These calculated values have been blurred a little, so none is exact

At the approximate HSE06 level, N on C's site next to interstitial F in 4H-SiC in P63mc shows a +2/0 charge-state transition energy above the VBM of 0.35 eV.

At the approximate HSE06 level, the nearest-neighbour pair of an extra Li atom between lattice sites and one Mn atom in place of a host Ga atom in wurtzite GaN shows a E(+2/+1) − E_VBM of 0.27 eV.

According to approximate HSE06, a H atom at an interstitial site beside substitutional S on the O sublattice in monoclinic HfO2 in P21/c (remark: S_O–H_i(+5) may not be converged; a level of S_O–H_i may be missing) has a thermodynamic +5/+3 level above the valence band of 1.15 eV.

According to approximate HSE06, the first-neighbour pair formed by a vacancy left by a missing La atom and F occupying one O site in rhombohedral LaAlO3 has a transition level above valence band (-1/-2) of 0.98 eV.

At the approximate HSE06 level, Mg at a Hf site next to Ti on the Hf site in HfZrO4 in Pc (an ordered alloy) shows a ε(0/-2) above the valence band maximum of 0.79 eV.

At the approximate HSE06 level, Li on Al's site next to Ti on Al's site in 2H-AlN shows a ε(0/-1) referenced to the valence band edge of 0.98 eV.

According to approximate HSE06, a complex of a C_O substitution and Zn substituting for Al in α-Al2O3 has a ε(+2/+1) above the valence band maximum of 3.1 eV.

According to approximate HSE06, one N atom in place of a host O atom and a single Sc atom replacing Mg on neighbouring sites in rock-salt MgO has a transition level above valence band (+1/0) of 1.57 eV.